Surrogate-model predictions

| compound | method | remark | ideal work of separation [J/m^2] |
|---|---|---|---|
| CoGe(100) grown on hexagonal MoS₂(0001) | ML-estimated r²SCAN+rVV10 | this method failed a lab check: work of separation | 0.65 |
| Pt₂Ge(101̄0) grown on NiSb₂(010) | ML-estimated r²SCAN+rVV10 | - | 2.02 |
| Ti₂GaC(0001) grown on NiSi(001) | ML-estimated r²SCAN+rVV10 | - | 4.22 |
| Pd₁₃Te₃(111) grown on Sc₂C(0001) | ML-estimated r²SCAN+rVV10 | - | 3.7 |
| TaB₂(101̄1) grown on ScB₂(101̄1) | ML-estimated r²SCAN+rVV10 | - | 5.63 |
| Pd₅B₂(100) grown on WSe₂(0001) | ML-estimated r²SCAN+rVV10 | this method failed a lab check: work of separation | 1 |
| Pt₂Ge(101̄0) grown on TiSi(001) | ML-estimated r²SCAN+rVV10 | - | 3.82 |
| monoclinic MoO₂(101̄) grown on Na₃OCl(110) | ML-estimated r²SCAN+rVV10 | this method failed a lab check: work of separation | 0.67 |
| TaS₂(0001) grown on PdSi(101) | ML-estimated r²SCAN+rVV10 | - | 1.17 |
| CaO(100) grown on K₃OI(100) | ML-estimated r²SCAN+rVV10 | - | 0.52 |
| MnPd(110) grown on Ir₂P(110) | ML-estimated r²SCAN+rVV10 | - | 3.58 |